Estimated by a model fitted to DFT

According to ML-predicted r²SCAN, molybdenum interstitial migration in bixbyite O₃Sc₂ (q=+4) has a migration barrier of 1.99 eV.